Rough figures, taken from calculations and perturbed at random

- 4H-SiC (space group P6$_{3}$mc), carbon divacancy: approximate HSE06 (2+/3+) thermodynamic transition level above the valence band edge 0.64 eV